Estimates from a network trained on simulations for known or invented materials

ML-r²SCAN and r²SCAN+rVV10 run on As4S6 [Fd-3m] finished: electronic permittivity = 5.09
ML-r2SCAN meta-GGA run on BaAl2Ti2O8 [P-3] finished: electronic permittivity by r2SCAN = 2.89
ML-r2SCAN meta-GGA run on AgSbSe [Pnma] finished: electronic permittivity by r2SCAN = 13.5
ML-r2SCAN meta-GGA run on Ba2Zr7O16 [R-3] finished: electronic permittivity = 4.59
ML-r²SCAN and r²SCAN+rVV10 run on Cs2S2 [Immm] finished: electronic permittivity = 2.97
ML-r2SCAN meta-GGA run on NaAlO2 [R-3m] finished: electronic permittivity = 2.82
ML-r²SCAN and r²SCAN+rVV10 run on Sr2ZnAsSb [Cmc21] finished: electronic permittivity = 9.6
ML-HSE06 hybrid DFT run on RbLiMoO4 [Pc] finished: electronic permittivity = 2.48
ML-r2SCAN meta-GGA run on GeSe [P212121] finished: electronic permittivity = 12.7
ML-HSE06 hybrid DFT run on FeHf(BO3)2 [P-1] finished: electronic permittivity = 3.45
ML-HSE06 hybrid DFT run on K3BrCl2 [Ama2] finished: electronic permittivity = 2.32
ML-r2SCAN meta-GGA run on YGa4N5 [Pca21] finished: electronic permittivity by r2SCAN = 5.96